# Approximate values from a learned model for possibly hypothetical materials

Calculations on Ni and Zn on each other's sites in MgNi4Zn8 (I4/mmm) (charge: 0) with ML-r2SCAN meta-GGA yield an energy cost of swapping two nearby atoms of 0.35 eV. With ML-r2SCAN meta-GGA, we obtain for Ga₃Pd₁₂Sb (Pmmm) a predicted band gap of 0.00 eV.